Output of a DFT surrogate for real and hypothetical materials.

We ran ML-RPBE on the (010) surface of CaAs2 (space group Cc) and found that its adsorption energy of H by RPBE is 0.22 eV.

We ran ML-RPBE on a (103) slab of Ge1 Nb1 (space group I4_1md, #109) and found that its adsorption energy of N by RPBE is -0.71 eV.

We ran ML-r2SCAN on a (100) slab of B12 Ta1 (space group Fm-3m, #225) and found that its adsorption energy of O by r2SCAN is -1.47 eV.

When the (210) surface of TaRuAs (space group Pnma) is calculated with ML-r2SCAN, the adsorption energy of H by r2SCAN is -0.83 eV.